Machine-learning estimates, not calculations

diamond cubic Si (Fd-3m), interstitial F next to interstitial N by ML-predicted DFT-HSE06 => binding energy (positive if they attract) (F_i(+1) + N_i(-1) → F_i–N_i(0)) 2.15 eV
monoclinic ZrO2 (P21/c, monoclinic), C-Sc pair (C(i)–Sc(Zr)) by estimated DFT-HSE06 => binding energy (positive if they attract) (Sc_Zr(-1) + C_i(-1) → Sc_Zr–C_i(-2)) 0 eV
2H-WS2 (P63/mmc, hexagonal), Te-Sr pair (Te(S)–Sr(W)) by ML-predicted DFT-HSE06 => binding energy (positive if they attract) (Fermi level at mid-gap) 0.14 eV
zinc-blende CdTe (F-43m), In on Cd's site next to Zr on Cd's site by ML-DFT-HSE06 => binding energy (positive if they attract) (between neutral defects) 0.11 eV
Si2N2O (Cmc21), S on O's site next to Zn on Si's site by ML-estimated DFT-HSE06 => binding energy (positive if they attract) (Fermi level at the valence band's top) 4.61 eV
o-HfO2 (Pca21, orthorhombic), H-Ag pair (H(i)–Ag(Hf)) by ML-predicted DFT-HSE06 => binding energy (positive if they attract) (Ag_Hf(+1) + H_i(+1) → Ag_Hf–H_i(+2)) 0.28 eV
α-Al2O3 (R-3c, rhombohedral), Sr-Na pair (Sr(Al)–Na(Al)) by estimated DFT-HSE06 => binding energy (positive if they attract) (Na_Al(-1) + Sr_Al(-1) → Na_Al–Sr_Al(-2)) 0.47 eV
Ge, Na-Ga pair (Na(Ge)–Ga(Ge)) by ML-estimated DFT-HSE06 => binding energy (positive if they attract) (between neutral defects) 0.9 eV
HfSiO4 (I41/amd), Ga on Hf's site next to Re on Hf's site by estimated DFT-HSE06 => binding energy (positive if they attract) (Ga_Hf(-1) + Re_Hf(-1) → Ga_Hf–Re_Hf(-2)) -0.18 eV
Cu2O (Pn-3m, cubic), Sn-La pair (Sn(Cu)–La(Cu)) by ML-DFT-HSE06 => binding energy (positive if they attract) (La_Cu(0) + Sn_Cu(+1) → La_Cu–Sn_Cu(+1)) 0.62 eV
GaAs, N-Ca pair (N(As)–Ca(Ga)) by estimated DFT-HSE06 => binding energy (positive if they attract) (Fermi level at mid-gap) 0.89 eV
InP, Sr-Sc pair (Sr(In)–Sc(In)) by surrogate DFT-HSE06 => binding energy (positive if they attract) (Sc_In(0) + Sr_In(+1) → Sc_In–Sr_In(+1)) 0.1 eV
beta-Ga2O3, Re-Fe pair (Re(Ga)–Fe(Ga)) by ML-estimated DFT-HSE06 => binding energy (positive if they attract) (between neutral defects) 0.37 eV
zinc-blende SiGe (F-43m), P on Si's site next to interstitial Fe, an ordered alloy by estimated DFT-HSE06 => binding energy (positive if they attract) (P_Si(+1) + Fe_i(0) → P_Si–Fe_i(+1)) 0.03 eV
rutile SnO2 (P42/mnm), C on Sn's site next to Mn on Sn's site by ML-DFT-HSE06 => binding energy (positive if they attract) (C_Sn(0) + Mn_Sn(0) → C_Sn–Mn_Sn(0)) 0.43 eV
zircon-type ZrSiO4, Sc-B pair (Sc(Zr)–B(Zr)) by surrogate DFT-HSE06 => binding energy (positive if they attract) (between neutral defects) 0.81 eV
bixbyite In2O3, Na-F pair (Na(i)–F(O)) by ML-estimated DFT-HSE06 => binding energy (positive if they attract) (between neutral defects) -0.33 eV
fluorite CeO2, Sc-Sc pair (Sc(Ce)–Sc(Ce)) by estimated DFT-HSE06 => binding energy (positive if they attract) (Sc_Ce(-1) + Sc_Ce(-1) → Sc_Ce–Sc_Ce(-2)) 0.14 eV
GaSb, H-Co pair (H(i)–Co(i)) by ML-DFT-HSE06 => binding energy (positive if they attract) (Co_i(+1) + H_i(-1) → Co_i–H_i(0)) 0.73 eV
InGaZnO4 (P2/m), Ag on Zn's site next to N on O's site, an ordered alloy by surrogate DFT-HSE06 => binding energy (positive if they attract) (Ag_Zn(-1) + N_O(0) → Ag_Zn–N_O(-1)) 0.06 eV
cubic BAs (F-43m), C on B's site next to Sn on B's site by ML-predicted DFT-HSE06 => binding energy (positive if they attract) (between neutral defects) 0.93 eV
GaN, vacancy-Y pair (Vac(N)–Y(Ga)) by ML-estimated DFT-HSE06 => binding energy (positive if they attract) (between neutral defects) 0.85 eV
α-quartz SiO2 (P3221, trigonal), Se-Mg pair (Se(O)–Mg(Si)) by estimated DFT-HSE06 => binding energy (positive if they attract) (Mg_Si(-2) + Se_O(0) → Mg_Si–Se_O(-2)) 0.56 eV
zinc-blende GaP (F-43m), F on P's site next to interstitial Na by ML-predicted DFT-HSE06 => binding energy (positive if they attract) (between neutral defects) 1.29 eV